Machine-learning estimates, not calculations

hexagonal Hf(10-10)/orthorhombic ZnCl2(100) junction by surrogate r²SCAN+rVV10 (remark: this method failed a lab check: work of separation) => work of separation 2.05 J/m²
Pm-3m FeNi3(110) on R-3m Pt2Te3(0001) by surrogate r²SCAN+rVV10 => work of separation 1.97 J/m²
orthorhombic InGaN2(010) [wurtzite (10-10)]/TiO2(100) (P42/mnm) junction by surrogate r²SCAN+rVV10 => work of separation 1.35 J/m²
tetragonal Ni2B(101)/hexagonal Hf5Ge3(0001) junction by surrogate r²SCAN+rVV10 => work of separation 4.14 J/m²
C2/c Ta2O5(110) on Pnma BaH2(001) by surrogate r²SCAN+rVV10 => work of separation 1.56 J/m²
cubic Fe4N(100)/rhombohedral AlF3(11-20) junction by surrogate r²SCAN+rVV10 (remark: this method failed a lab check: work of separation) => work of separation 0.93 J/m²
Immm V3B4(110) on R-3m AgScO2(01-12) by surrogate r²SCAN+rVV10 (remark: this method failed a lab check: work of separation) => work of separation 2.04 J/m²
cubic LuMg(110)/trigonal TiTe2(0001) junction by surrogate r²SCAN+rVV10 => work of separation 1.61 J/m²